Calculated results with some random noise added

The Si_Hf-Y_Hf pair in monoclinic HfO2 (P21/c) was studied in approximate HSE06 (remark: the host may rearrange around Si_Hf–Y_Hf(+1)), where its ε(+1/0) above the valence band maximum equals 0.29 eV. Within approximate HSE06, fluorine substituting for oxygen paired with an oxygen vacancy in α-Al2O3 is found to have a fixed-charge binding energy for F_O(+1) + v_O(-1) → F_O–v_O(0) of 0.59 eV. Cl on O's site next to Sr on Zr's site in monoclinic ZrO2 was studied in approximate HSE06, where its +4/+3 thermodynamic level below the CBM equals 5.22 eV.